Predictions of a model fitted to DFT for possibly hypothetical materials (not calculations)

## CaLi₂HfSe₄ (space group I222)
ML-r2SCAN+rVV10 and r2SCAN results
maximum piezoelectric energy-harvesting figure of merit (FOM): 4.59 GPa

## Y₂ZnRhAs₂ (space group P1)
ML-DFT-r2SCAN results
electronic density of states at the Fermi level N(E_F): 0.340 per eV per atom

## In₃Pt₃Sn (space group R-3)
ML-DFT-r2SCAN results
total DOS at the Fermi energy calculated with SOC: 0.268 per eV per atom

## cubic Ba₂BiSbO₆
ML-DFT-r2SCAN results
predicted derivative of the smallest direct gap with respect to ln V: -4.20 eV